Estimates for ideal, clean interfaces

1. ScAs(100) [Fm-3m] with a NbAs(001) [I41md] overlayer: ML-r²SCAN+rVV10 ideal work of separation (W_sep) 2.77 J m⁻²
2. GaAs(110) [F-43m] with a TiIr3(100) [Pm-3m] overlayer: ML-r²SCAN+rVV10 (remark: this method failed a lab check: work of separation) ideal work of separation (W_sep) 3.22 J m⁻²
3. RbLuSe2(0001) [R-3m] with a Ca2PI(0001) [R-3m] overlayer: ML-r²SCAN+rVV10 ideal work of separation (W_sep) 0.22 J m⁻²
4. I41/a HfGeO4(001) on I4/mmm Ba2HfS4(001): ML-r²SCAN+rVV10 ideal work of separation (W_sep) 0.83 J m⁻²
5. PbClF(001) [P4/nmm] with a TiGe2(111) [Fddd] overlayer: ML-r²SCAN+rVV10 (remark: this method failed a lab check: work of separation) ideal work of separation (W_sep) 0.32 J m⁻²
6. Ti2O3(0001) [R-3c] with a Ti(0001) [P63/mmc] overlayer: ML-r²SCAN+rVV10 ideal work of separation (W_sep) 3.59 J m⁻²
7. ZrRu(100) [Pm-3m] with a Ni3B(010) [Pnma] overlayer: ML-r²SCAN+rVV10 ideal work of separation (W_sep) 5.22 J m⁻²
8. TbMg(100) [Pm-3m] with a MoB2(10-14) [R-3m] overlayer: ML-r²SCAN+rVV10 ideal work of separation (W_sep) 3.28 J m⁻²
9. Pb3O4(100) [Pbam] with a Cu2SnTe3(010) [Imm2] overlayer: ML-r²SCAN+rVV10 (remark: this method failed a lab check: work of separation) ideal work of separation (W_sep) 0.37 J m⁻²
10. ZnF2(100) (rutile structure)–Hf(0001) interface: ML-r²SCAN+rVV10 (remark: this method has passed no lab check, and failed one on pairs that react) separation work 2.91 J m⁻²
11. SiTe2(01-11) [P-3m1] with a PtIn2(110) [Fm-3m] overlayer: ML-r²SCAN+rVV10 ideal work of separation (W_sep) 0.98 J m⁻²
12. Sb2TeSe2(0001) [R3m] with a HfTe2(0001) [P-3m1] overlayer: ML-r²SCAN+rVV10 (remark: this method failed a lab check: work of separation) ideal work of separation (W_sep) 0.32 J m⁻²